These calculated values have been blurred a little, so none is exact

[approximate HSE06] α-Al2O3, nearest-neighbor pair of the Al vacancy and C at an Al site (remark: v_Al(+2) can rearrange into a lower defect; the host may rearrange around v_Al(+2); v_Al can rearrange into a lower defect): binding energy (positive if they attract) (C_Al(+1) + v_Al(+2) → C_Al–v_Al(+3)) = 0.96 eV
[approximate HSE06] zinc-blende CdTe, 1NN complex of a single Te vacancy with a single Cl atom replacing Te: binding energy (positive if they attract) (Cl_Te(+1) + v_Te(+2) → Cl_Te–v_Te(+3)) = -1 eV
[approximate HSE06] wurtzite GaN, C on the N site next to a Ga interstitial: binding energy, neutral complex from neutral partners = 3.76 eV
[approximate HSE06] rutile SnO2, complex of the O vacancy and a vacant O site: E_B (neutral) = 1.11 eV
[approximate HSE06] monoclinic HfO2 (P21/c), Zr on the Hf sublattice with the W-on-Hf substitution as its nearest neighbour: binding energy (positive if they attract) (W_Hf(+1) + Zr_Hf(0) → W_Hf–Zr_Hf(+1)) = 0.54 eV
[approximate HSE06] zinc-blende ZnSe (F-43m), N at a Se site paired with a Zn vacancy (remark: N_Se–v_Zn can rearrange into a lower defect): complex binding energy with E_F at the conduction band's bottom = -1.56 eV
[approximate HSE06] beta-Ga2O3, interstitial H paired with substitutional Be on the Ga site at nearest-neighbour distance: binding energy with the Fermi level at the host's own trapped hole's level = -0.24 eV
[approximate HSE06] silicon, complex of an As atom occupying a Si site and a Sn atom occupying a Si site: binding energy (Fermi level at the valence band's top) = 0.23 eV